Surrogate-model predictions

[surrogate r2SCAN+rVV10] tetragonal Co₂B(101) with a cubic Fe(100) overlayer: work of separation = 4.09 J/m2
[surrogate r2SCAN+rVV10] hexagonal Hf₅Si₃(10-10) with a cubic TmMg(100) overlayer: work of separation = 3.05 J/m2
[surrogate r2SCAN+rVV10] tetragonal MnPt(001) with a cubic Th(100) overlayer: work of separation = 3.56 J/m2
[surrogate r2SCAN+rVV10] trigonal MgBe₂N₂(10-11) with a tetragonal ZnSnP₂(100) overlayer: work of separation = 0.44 J/m2
[surrogate r2SCAN+rVV10] tetragonal La₂BiO₂(101) with an orthorhombic PtGe(101) overlayer: work of separation = 1.37 J/m2
[surrogate r2SCAN+rVV10] cubic CaF₂(110) with a cubic Bi₂Sn₂O₇(110) overlayer: work of separation = 0.78 J/m2
[surrogate r2SCAN+rVV10] orthorhombic BaH₂(011) with a tetragonal PdS(110) overlayer: work of separation = 1.59 J/m2
[surrogate r2SCAN+rVV10] cubic GaP(100) with a hexagonal Ti₂GaC(0001) overlayer (remark: this method failed a lab check: work of separation): work of separation = 3.64 J/m2
[surrogate r2SCAN+rVV10] trigonal Ta₂N(0001) with a W(110) [Im-3m] overlayer: work of separation = 6.68 J/m2
[surrogate r2SCAN+rVV10] interface between Ca(001) and ZrN(110) (rock salt structure) (remark: this method has passed no lab check, and failed one on pairs that react): work of separation = 2.36 J/m2
[surrogate r2SCAN+rVV10] orthorhombic AuSn₄(110) with a cubic V(100) overlayer: work of separation = 3.13 J/m2
[surrogate r2SCAN+rVV10] rhombohedral MgCN₂(01-12) with a cubic PaN(100) overlayer (remark: this method failed a lab check: work of separation): work of separation = 0.93 J/m2
[surrogate r2SCAN+rVV10] tetragonal TiH₂(101) with a hexagonal Nb₃S₄(10-10) overlayer: work of separation = 1.42 J/m2
[surrogate r2SCAN+rVV10] hexagonal TiB₂(0001) with a hexagonal MgB₂(10-10) overlayer: work of separation = 6.38 J/m2
[surrogate r2SCAN+rVV10] interface between TiN(001) and Ga₂O₃(11−20) (corundum structure) (remark: this method failed a lab check: a work of adhesion's change between two substrates): work of separation = 1.61 J/m2
[surrogate r2SCAN+rVV10] P4/mmm NbRu(101) on P63/mmc Sc2O2S(0001) (remark: this method failed a lab check: work of separation): work of separation = 1.88 J/m2
[surrogate r2SCAN+rVV10] interface between TiN(001) and Ti-ended Ti₅Si₃(0001) (Mn5Si3 structure) (remark: this method has passed no lab check, and failed one on pairs that react): work of separation = 2.24 J/m2
[surrogate r2SCAN+rVV10] rhombohedral KBrO₃(11-20) with a cubic Ta(110) overlayer (remark: this method failed a lab check: work of separation): work of separation = 6.82 J/m2
[surrogate r2SCAN+rVV10] hexagonal AlN(10-10) with a trigonal La₂O₂S(01-11) overlayer: work of separation = 1.47 J/m2
[surrogate r2SCAN+rVV10] cubic RuAl(110) with a cubic Na(110) overlayer: work of separation = 1.45 J/m2
[surrogate r2SCAN+rVV10] P63/mmc Ti2GaC(0001) on Pm-3m ScPd3(110): work of separation = 4.43 J/m2
[surrogate r2SCAN+rVV10] cubic ScNiBi(110) with an orthorhombic BaAg₂(121) overlayer (remark: this method failed a lab check: work of separation): work of separation = 1.53 J/m2
[surrogate r2SCAN+rVV10] I41/amd YSi2(001) on Pm-3m ZrIr3(100): work of separation = 6.81 J/m2
[surrogate r2SCAN+rVV10] F-43m ZnS(110) on P63mc GaN(11-20): work of separation = 0.64 J/m2
[surrogate r2SCAN+rVV10] rhombohedral KNdS₂(0001) with a cubic Nb₃Au(111) overlayer (remark: this method failed a lab check: work of separation): work of separation = 0.55 J/m2
[surrogate r2SCAN+rVV10] tetragonal SrO₂(001) with an orthorhombic ZrSi₂(001) overlayer (remark: this method failed a lab check: work of separation): work of separation = 3.55 J/m2
[surrogate r2SCAN+rVV10] cubic YNiBi(100) with a cubic TaC(100) overlayer (remark: this method failed a lab check: work of separation): work of separation = 1.84 J/m2
[surrogate r2SCAN+rVV10] hexagonal CdS(0001)B with a rhombohedral Bi₂Te₂Se(0001) overlayer: work of separation = 0.39 J/m2
[surrogate r2SCAN+rVV10] trigonal PbSb₂O₆(10-11) with a tetragonal HfO₂(100) overlayer: work of separation = 1.72 J/m2
[surrogate r2SCAN+rVV10] monoclinic CuNbO₃(021) with a hexagonal LaZn₅(0001) overlayer (remark: this method failed a lab check: work of separation): work of separation = 1.63 J/m2
[surrogate r2SCAN+rVV10] monoclinic Ti₈Se₃(001) with a cubic Au(100) overlayer: work of separation = 3.02 J/m2
[surrogate r2SCAN+rVV10] P6/mmm YCo5(10-10) on P4/mmm CoPt(001): work of separation = 4.23 J/m2